Formula  Symmetry  Case  Method  Remark  Result
AlLa2Rh2  Amm2  -  ML-r2SCAN  -  Debye temperature 190 K
AsGeSe  C2/m  N atom occupying a Se lattice site  ML-r2SCAN+rVV10 with HSE06 band edges  further charges may be stable  (0/-) thermodynamic transition level below the conduction band edge 0.67 eV
LaCuHf6  P4/mmm  -  ML-r2SCAN  -  stiffness coefficient c33 136 GPa
Cu21Hf2Si6Tb2  P-6m2  -  ML-r2SCAN  -  ρλ 20.1 ×10⁻¹⁶ Ω m²